A fitted model's guesses for materials that may not exist.

Calculations on BaBi2Se4 in Pnma, orthorhombic with ML-r2SCAN+rVV10 (remark: without LO-TO splitting) yield a highest optical phonon frequency at Γ of 182 cm^-1.

Calculations on Rb2Li2CeS4 in C2/m, monoclinic with ML-DFT-r2SCAN yield a hole eff. mass of 2.3 m_e.

With ML-r2SCAN+rVV10, we obtain for non-crystalline Ge0.36Si0.34Se0.3 (remark: a learned potential made the glass) a Young's modulus of elasticity of 60 GPa.

Calculations on the interchange of one Hf atom and one B atom in Hf6BBi2 in P-62m, hexagonal (charge: 0) with ML-DFT-r2SCAN yield an energy required to interchange two atoms on nearby lattice sites of 4.1 eV.

Calculations on the (0001) surface plane of Sc2Te3 in P-3c1, trigonal with ML-r2SCAN+rVV10 yield an ionization potential (IP) of 5.7 eV.

With ML-DFT-r2SCAN, we obtain for Hf2Zr2Ti3 in C2/m an incompressibility of 99 GPa.

Calculations on the (11-22) surface plane of Li2Cu in P6/mmm, hexagonal with ML-DFT-r2SCAN yield a vacuum work function of 3.0 eV.

Calculations on CoAl(110)/4H-structured SiC(10−10) with ML-r2SCAN+rVV10 with HSE06 band edges yield a Φ_Bn of 1.7 eV.

With ML-r2SCAN+rVV10 with HSE06 band edges, we obtain for the Se_Al defect in AgAlSe2 in I-42d, tetragonal (at the defect's most favorable μ limit) (remark: further charges may be stable) a defect formation enthalpy with the Fermi energy at midgap of 1.7 eV.

Calculations on NdGaO3 in Pnma, orthorhombic with ML-DFT-r2SCAN yield an incompressibility of 190 GPa.

Calculations on Sc2SnO5 in Fd-3m, cubic (temperature: 300) with ML-r2SCAN+rVV10 yield an isotopically pure average lattice thermal conductivity at 300 K (r2SCAN, BTE) of 4 W m-1 K-1.

Calculations on the (1 0 0) surface plane of Mg2RuGe in Fm-3m, cubic with ML-r2SCAN+rVV10 yield a vacuum work function of 3.5 eV.